compound & space group & system & theory & remark & ionization energy [eV] \\
\hline
Al$_2$As$_3$In & Cmc2$_1$ & (010)-oriented surface & ML-r2SCAN & - & 5.5 \\
NaBaLaTe3 & Cmcm & (100) surface & ML-r2SCAN+rVV10 & - & 4.9 \\
CaCoO$_2$ & Cmcm & (041)-oriented surface & ML-r2SCAN & - & 3.2 \\
GaN$_2$OP & P2$_1$ & (100)-oriented surface & ML-r2SCAN & - & 7.2 \\
NbO$_6$Sr$_2$Tl & P3$_2$ & (11$\bar{2}$8)-oriented surface & ML-r2SCAN & - & 5.8 \\
InGa5S6 & Cm & (010) surface & ML-r2SCAN & - & 5.8 \\
BaCdGe$_2$O$_6$ & C2/c & (010)-oriented surface & ML-r2SCAN & - & 6.5 \\
LiPb2I5 & C2/m & (100) surface & ML-r2SCAN+rVV10 & - & 6.5 \\
GaO$_6$TaTi & P4$_2$nm & (110)-oriented surface & ML-r2SCAN+rVV10 & - & 7.9 \\
KScO2 & R-3m & (10-14) surface & ML-r2SCAN+U+rVV10 & - & 4.2 \\
ClHoO$_5$Te$_2$ & P$\bar{1}$ & (102)-oriented surface & ML-r2SCAN+rVV10 & 4f levels left out & 6.8 \\
Cs2GaH3P4O14 & P21/c & (10-1) surface & ML-r2SCAN & - & 7.0 \\